# Predictions of a model fitted to DFT for possibly hypothetical materials (not simulated directly)

Crystal & Symmetry & Method & Electron effective mass [m_e] \\
\hline
Sr4Nb2Mo3P2O19 & Ama2 & ML-r2SCAN+U & 3.7 \\
C$_{15}$H$_{12}$CdP$_4$O$_4$ & P$\bar{1}$ & ML-r2SCAN+rVV10 & 5.3 \\
C5H7N3O4 & P-1 & ML-r2SCAN+rVV10 & 6.8 \\
NpCeNa$_2$F$_8$ & P$\bar{1}$ & ML-r2SCAN+U & 19.3 \\
KTlSeSO8 & P-1 & ML-r²SCAN & 0.90 \\
Sn$_3$AgK$_3$Se$_8$ & P4/nbm & ML-r2SCAN+rVV10 & 0.46 \\
KInH4 & Pnma & ML-r²SCAN & 0.83 \\
CaGeF6 & R-3m & ML-r²SCAN & 0.64 \\
InU$_3$Cs$_3$I$_7$F$_9$ & I4/mmm & ML-r2SCAN+rVV10 & 16.2 \\
InCo$_4$CuS$_8$ & F$\bar{4}$3m & ML-r2SCAN+rVV10, without spin-orbit coupling, over all directions & 0.80 \\
sodium hexahydroxyplatinate & P$\bar{3}$ & ML-r2SCAN+rVV10 & 1.62 \\
YCl$_2$F & Immm & ML-r2SCAN+rVV10 & 0.86 \\